Estimates for ideal, clean interfaces

Formula & Theory & Work of separation [J m-2] \\
\hline
film of orthorhombic Rb2PtS2(011) on tetragonal Pr2O2Te(101) & ML-r2SCAN+rVV10 & 0.6 \\